Crystal & Symmetry & Functional & Result \\
\hline
NaAl$_{5}$Te$_{8}$ & #111 & ML-r2SCAN+rVV10 & hole mass 1.01 m_e \\
C$_{12}$H$_{26}$I$_{2}$N$_{2}$O$_{4}$Pd & #2 & ML-r2SCAN+rVV10 & hole mass 15.2 m_e \\
TlInICl & #160 & ML-r2SCAN+rVV10 & hole mass 0.44 m_e \\
Ba$_{5}$As$_{3}$H & #193 & ML-DFT-r2SCAN & hole mass 0.34 m_e \\
K2Cd2Te2S & C2/m & ML-r2SCAN+rVV10 & hole mass 0.82 m_e \\
CaLaAlO$_{4}$ & #19 & ML-DFT-r2SCAN & hole mass 3.06 m_e \\
orthorhombic RbLi2VS4 & Ama2, no. 40 & ML-r2SCAN+rVV10 & hole mass 1.62 m_e \\
Rb$_{3}$ZnCl$_{5}$ & #140 & ML-r2SCAN+rVV10 & hole mass 4.2 m_e \\
Ag$_{2}$SrBr$_{4}$ & #139 & ML-HSE06 with spin-orbit coupling where it matters, averaged at 300 K, over all directions & mean hole mass in HSE06 0.96 mₑ \\
La$_{2}$OSe$_{2}$ & #72 & ML-DFT-r2SCAN & hole mass 0.79 m_e \\
Nb3Se5Br7 & P21/m & ML-r2SCAN+rVV10 & hole mass 3.5 m_e \\
K$_{6}$LiTl$_{2}$AsS$_{13}$ & #82 & ML-r2SCAN+rVV10 & hole mass 5.4 m_e \\
TlNbH$_{2}$Cl$_{8}$ & #2 & ML-r2SCAN+rVV10 & hole mass 2.54 m_e \\
Li$_{4}$ZnP$_{2}$ & #162 & ML-r2SCAN+rVV10 & hole mass 0.59 m_e \\
Ga2(N2H6)F8·2H2O & P-1 & ML-r2SCAN+rVV10 & hole mass 11.9 m_e \\
K3Ag3Ta2S8 & C2/c & ML-r2SCAN+rVV10 & hole mass 2.02 m_e \\
Er$_{2}$Cu$_{2}$O$_{5}$ & #6 & ML-DFT-r2SCAN & hole mass 6.0 m_e \\
CsZnP$_{3}$O$_{9}$ & #146 & ML-DFT-r2SCAN & hole mass 8.8 m_e \\
C28H14I2Co4 & P-1 & ML-r2SCAN+rVV10 & hole mass 9.1 m_e \\
Gd3BiO6 & Pmma & ML-DFT-r2SCAN & hole mass 2.10 m_e \\
ThMgPN & P4/nmm & ML-DFT-r2SCAN & hole mass 0.61 m_e \\
ScAl$_{2}$CoO$_{6}$ & #2 & ML-DFT-r2SCAN & hole mass 6.4 m_e \\
Ca$_{2}$Nb$_{2}$O$_{7}$ & #12 & ML-r2SCAN+rVV10, averaged at 300 K & mean hole mass 2.98 mₑ \\
BaPS & Pnma & an ML model of a calculation of effective masses (r2SCAN on HSE06's structure, without spin-orbit coupling) & mean hole mass 1.30 mₑ \\